Values estimated by a neural network for known or invented materials (not simulated directly):

A dilute Si solute in Fe (P4132) was studied in ML-r2SCAN meta-GGA, where its heat of solution from its element equals -0.98 eV. Gd₄BCl₆ (Pbam) was studied in ML-r2SCAN meta-GGA (remark: without LO-TO splitting), where its top optical phonon equals 485 cm⁻¹. V₂Si₃O₉ (P321) was studied in ML-HSE06 hybrid DFT, where its estimated band gap equals 3.21 eV. Within ML-r2SCAN+rVV10, HgSr₂S₃ (Pnma) (at a temperature of 300 K) is found to have an isotopically pure lattice thermal conductivity of 1.19 W/(m K).